Estimated by a model fitted to DFT

crystal; theory; remark; interfacial work of separation [J/m^2]
tetragonal YSi2(001)/cubic TiN(100); surrogate r²SCAN+rVV10; -; 1.28
P-AuBr(001)/trigonal SrZn2P2(0001); surrogate r²SCAN+rVV10; -; 0.29
CsCl-type LiTl(110)/orthorhombic CaCl2(100); surrogate r²SCAN+rVV10; this method failed a lab check: work of separation; 0.34
P-3m1 ZrSe2(0001) on Fm-3m PbS(111); surrogate r²SCAN+rVV10; -; 0.29
corundum-type Ga2O3(11−20)/Ca(111) interface; surrogate r²SCAN+rVV10; this method failed a lab check: a work of adhesion's change between two substrates; 3
Hf-terminated SrHfO3(010)/K(110) interface; surrogate r²SCAN+rVV10; this method failed a lab check: a work of adhesion's change between two substrates; 0.7
B2 HoMg(110)/cubic ZrO2(110); surrogate r²SCAN+rVV10; this method failed a lab check: work of separation; 2.34
hexagonal Nb3S4(10-10)/CdSb-type ZnAs(010); surrogate r²SCAN+rVV10; this method failed a lab check: work of separation; 1.33
orthorhombic HfSi2(001)/rock-salt ErAs(100); surrogate r²SCAN+rVV10; -; 1.4
fcc Pb(111)/cubic CaSe(100); surrogate r²SCAN+rVV10; this method failed a lab check: work of separation; 0.43
Pm-3m LiTl(110) on I-42d CuGaSe2(101); surrogate r²SCAN+rVV10; this method failed a lab check: work of separation; 0.95
bcc Cr(110)/trigonal Ta2C(01-11); surrogate r²SCAN+rVV10; -; 4.02
NaCl-type ThGe(100)/trigonal Te(10-10); surrogate r²SCAN+rVV10; this method failed a lab check: work of separation; 1.12
CsCl-type HoHg(111)/rhombohedral ZnTiO3(0001); surrogate r²SCAN+rVV10; this method failed a lab check: work of separation; 2.88
bcc Li(110)/tetragonal SrNb4O6(001); surrogate r²SCAN+rVV10; -; 1.67
Fm-3m HoS(100) on Pm-3m MgAu(100); surrogate r²SCAN+rVV10; -; 1.43
delafossite PtCoO2(01-12)/cubic AlAs(110); surrogate r²SCAN+rVV10; this method failed a lab check: work of separation; 1.27
Fm-3m HfB12(100) on P63/mmc Ho(10-10); surrogate r²SCAN+rVV10; -; 4.25
Cu3Au-type PaIr3(100)/PbFCl-type LaSF(101); surrogate r²SCAN+rVV10; this method failed a lab check: work of separation; 2.08
Al3Sc(111) on TiSi2(010) (C54 structure); surrogate r²SCAN+rVV10; this method has passed no lab check, and failed one on pairs that react; 2.68
orthorhombic ZrPtGe(100)/rhombohedral RbLaO2(10-14); surrogate r²SCAN+rVV10; this method failed a lab check: work of separation; 1.85
hexagonal Na3P(10-10)/hexagonal CdSe(0001)A; surrogate r²SCAN+rVV10; -; 0.7
C15 ScNi2(111)/trigonal Ge2As2Te5(0001); surrogate r²SCAN+rVV10; this method failed a lab check: work of separation; 2.55
tetragonal TiGa3(001)/cubic ZnS(100); surrogate r²SCAN+rVV10; this method failed a lab check: work of separation; 1.88
C15 YNi2(111)/orthorhombic CsCuO(110); surrogate r²SCAN+rVV10; this method failed a lab check: work of separation; 0.57
Ti-terminated Ti2AlC(0001)/K(110) interface; surrogate r²SCAN+rVV10; this method has passed no lab check, and failed one on pairs that react; 0.92
4H SiC(0001)B/hexagonal Na3Sb(0001); surrogate r²SCAN+rVV10; -; 1.39
hexagonal Ti(0001)/hexagonal SrAs(10-10); surrogate r²SCAN+rVV10; this method failed a lab check: work of separation; 2.28
monoclinic Nb2Se(100)/rock-salt LaBi(100); surrogate r²SCAN+rVV10; -; 1.16
Ca(001) on SrF2(110) (fluorite structure); surrogate r²SCAN+rVV10; this method failed a lab check: a work of adhesion's change between two substrates; 0.51
rhombohedral Bi4Se3(0001)/cubic AlP(111)B; surrogate r²SCAN+rVV10; this method failed a lab check: work of separation; 0.93
hexagonal YCu5(10-10)/cubic ScAl3(100); surrogate r²SCAN+rVV10; -; 2.98